Output of a DFT surrogate (not calculations).

formula; symmetry; case; method; result
GaO₈RuSr₄; Cmmm; -; ML-r²SCAN; effective mass of electrons 7.6 m₀
Cd₁₂Sb₂Se₁₈Sr₃; I4̄; temperature: 300; ML-r2SCAN+rVV10; Tr(κ_L)/3 of the isotopically pure material at 300 K (BTE, r2SCAN functional) 0.43 W m-1 K-1
Ga₂MgS₆Te; C2/m; -; ML-r2SCAN+rVV10; E_form -0.69 eV atom⁻¹
CaN₅Pd₈Y₂Zr; C2/m; -; ML-r²SCAN; G 56 GPa